Estimated by a model fitted to DFT

| Compound | Theory | Remark | Work of separation [J/m²] |
|---|---|---|---|
| I4/mmm TiH2(101) on I4mm Pb2ZrTiO6(100) [perovskite (110)] | ML-predicted r2SCAN+rVV10 | this method failed a lab check: work of separation | 1.3 |
| tetragonal NbPd₃ (001)/orthorhombic Bi₂SiO₅ (100) | ML-predicted r2SCAN+rVV10 | this method failed a lab check: work of separation | 3.4 |